Approximate values: calculated results with some random noise added.

With the approximate HSE06 functional, the trap level Et − Ev (1-/2-) for a defect pair of a Si-on-Hf substitution and the O vacancy (Si_Hf–V_O) in baddeleyite-type hafnium dioxide works out to 5.65 eV.
[approximate HSE06] The trap level Et − Ev (0/1-) for a defect pair of a Mg-on-Si substitution and a P-on-Si substitution (Mg_Si–P_Si) in low quartz (silicon dioxide) is 1.6 eV.
Going by approximate PBE0, the trap level Et − Ev (2-/3-) for O on F's site next to a vacancy of Ca in CaF2 (Fm-3m) (remark: O_F–v_Ca(-3) may not be converged; O_F–v_Ca can rearrange into a lower defect) should be about 6.89 eV.
For reference, the approximate PBE0 trap level Et − Ev (2+/1+) for a defect pair of a C-on-N substitution and a Mg-on-Si substitution (C_N–Mg_Si) in β-trisilicon tetranitride (remark: C_N–Mg_Si can rearrange into a lower defect) is 0.52 eV.
Modelling a defect pair of a Ga-on-Si substitution and a N-on-O substitution (Ga_Si–N_O) in α-quartz silicon dioxide (P3₂21) with approximate r2SCAN, one finds that the trap level Et − Ev (1+/0) is about 0.4 eV.
The short answer is that the approximate PBE0 trap level Et − Ev (4+/3+) for Li on Zn's site next to N on O's site in InGaZnO4 (P2/m, an ordered alloy) (remark: Li_Zn–N_O(+4) has rearranged away from the named sites; Li_Zn–N_O(+4) may not be converged) is about 1.2 eV.
Note on a defect pair of a W-on-Hf substitution and the O vacancy (W_Hf–V_O) in ordered Hf₀.₅Zr₀.₅O₂ (Pc, an ordered alloy): trap level Et − Ev (0/2-) with approximate r2SCAN is about 3.3 eV.
The approximate HSE06 number for the trap level Et − Ev (0/1-) of a defect pair of an Al-on-La substitution and an Y-on-La substitution (Al_La–Y_La) in hexagonal lanthanum(III) oxide is 5.2 eV.
The approximate r2SCAN functional places the trap level Et − Ev (1+/1-) for a defect pair of a F-on-O substitution and a Mg-on-Ti substitution (F_O–Mg_Ti) in tetragonal strontium titanium oxide (remark: sensitive to the host's soft mode; the perfect host can distort, which the reference lacks; the host may rearrange around F_O–Mg_Ti(+1)) at about 0.03 eV.
For S on N's site next to a vacancy of N in wurtzite AlN (P63mc), approximate PBE0 gives the trap level Et − Ev (1+/0) as about 4.49 eV.
What does approximate PBE0 give for the trap level Et − Ev (1-/3-) of a defect pair of a La-on-Al substitution and a Si-on-Al substitution (La_Al–Si_Al) in alpha-aluminium oxide (remark: some electrons of La_Al–Si_Al(-3) may be the host's own)? about 7.48 eV.
